Values estimated by a neural network for known or invented materials (not calculations).

## orthorhombic KBa<sub>4</sub>(BO<sub>3</sub>)<sub>3</sub> (Ama2, orthorhombic)
ML-r2SCAN meta-GGA results
electron DOS effective mass: 0.7 mₑ

## hexagonal CaMo3O12Th (P6_3/m, no. 176)
ML-r2SCAN meta-GGA results
electron DOS effective mass: 7 mₑ

## monoclinic Ba<sub>2</sub>IrVO<sub>6</sub> (C2/m, monoclinic)
ML-r2SCAN meta-GGA results
electron DOS effective mass: 6 mₑ

## rhombohedral BaPdF<sub>6</sub> (barium hexafluoropalladate) (R-3m, rhombohedral)
ML-r2SCAN meta-GGA results
electron DOS effective mass: 6 mₑ